Approximate values from a learned model (not simulated directly):

ML-DFT (r2SCAN) run on Au₄B₈Ga₁₆Hf₁₅Sn₂ in P-3m1 finished: B = 130 GPa